Values estimated by a neural network for known or invented materials (not simulated directly)

Within ML-r²SCAN, melt-quenched amorphous Co41B37Si22 (remark: a learned potential made the glass) is found to have a gravimetric density of 6.33 g/cc.
Within an ML model of a learned potential, melt-quenched amorphous S49Se16Si14Sb12As9 is found to have a specific mass of 3.00 g/cc.
Within ML-r²SCAN+rVV10, 1L-InSe/NbC(100) is found to have an unrelaxed work of separation W_sep of 0.53 J/m^2.
cubic RbHgF3(110) deposited on cubic Si(110), fit 2 was studied in ML-r²SCAN+rVV10 (remark: this method failed a lab check), where its work of separation equals 2.69 J/m^2.
The (1 0 1) surface plane of La2Ni3Si5 (#72) was studied in an ML model of the study of adsorption in HSE06 (starting from r²SCAN's structures), where its E_ad of H using HSE06 equals -0.53 eV.
amorphous Y65W20La15 oxide was studied in ML-r²SCAN+rVV10 (remark: a learned potential made the glass), where its energy of formation from the elements equals -3.48 eV per atom.
Within ML-r²SCAN, the crystalline IrTc–HfSiO4 interface, with 4.5 O/nm² at the interface (remark: a learned potential made the glass) is found to have an unrelaxed work of separation of 1.17 J/m^2.
NaOH (P21/m) was studied in ML-r²SCAN (remark: without LO-TO splitting), where its maximum zone-center phonon frequency (no LO-TO splitting) equals 3775 cm^-1.
A Va_O center in BaGd2O4 (#62) was studied in ML-r²SCAN with HSE06 band edges (remark: further charges may be stable), where its (0/+) donor level above the valence band equals 4.18 eV.
Within ML-r²SCAN+rVV10, 1L-BiOI/Re(0001) is found to have an unrelaxed work of separation W_sep of 0.72 J/m^2.
double-layer GeAsSe was studied in ML-r²SCAN+rVV10 (remark: this method failed a lab check), where its work of separation equals 0.272 J/m^2.
The (1 2 0) surface plane of Ac2Ge2S7 (#1) was studied in ML-r²SCAN+rVV10, where its surface energy γ equals 0.61 J/m^2.
Within ML-r²SCAN, MnCr2VTe6 (P-31m) is found to have a formation enthalpy of -0.47 eV per atom.
Within ML-r²SCAN with HSE06 band edges, GaN(10-10) with a Hf5Ge3 overlayer (remark: this method failed a lab check) is found to have an E_c − E_F at the interface of 0.71 eV.
The (210) surface of Ni2P (Pnma) was studied in ML-RPBE, where its C adsorption energy (RPBE) equals 3.02 eV.
Within ML-r²SCAN+rVV10, amorphous As9S76Te15 (remark: a learned potential made the glass) is found to have a Young's modulus of 12.4 GPa.